Estimates, from a fitted model

For each compound: ML-estimated elastic constant C11 [GPa]; ML-estimated characteristic Debye temperature [K]
Si0.94Pb0.06 145 490
Ti₀.₂₁V₀.₇₉ 184 340
CeAlAg₂ 98 180
Li₈Zn₃FeGe₄ 93 360
TbHg₂ [P6/mmm] 125 190
Zn₀.₇₄Fe₀.₁₈Mg₀.₀₇₉₂Ag₀.₀₀₀₈Al₂O₄ 289 750
Ru0.8Pt1.2 455 360
CrSeFe 126 290
gold monosulfide (AuS) 49.9 140
PtIn3 141 210
CoTa2N4 374 440
YSn₆ 72 190
Cs3Na3Cr2Cl12 32.3 200
Ga2AlSbP2 129 370
Co0.2Fe0.8La2O4 202 380
Ca2.99Mg0.01Sc0.1Fe1.9Si3O12 284 720
EuPr₂O₄ 190 350
YBi₃ 70 130
Mn0.7544In0.1886O 221 440
SeTiV 188 390
Cr₀.₆W₀.₄ [Im-3m] 463 480
Sn₀.₀₄As₀.₉₆ [R-3m] 108 260
Ba₀.₀₁₈Mg₀.₉₈₂H₂O₂ 155 570
Ag0.76Sb0.24 109 180
FeBrF₈ 28.9 220
Ho₀.₉₈Er₀.₀₂Se₅.₈₇ 58 170
Re0.04Ni0.96 269 450
K₄Zr₂Cl₁₀O 31.6 200
H₃NaCr₂O₈ 59 340
Rb₇Nd₂I₁₂Br 22.8 110
KCl0.07Br0.93 35.7 170
rubidium hexafluorostannate (Rb₂SnF₆) 47.0 220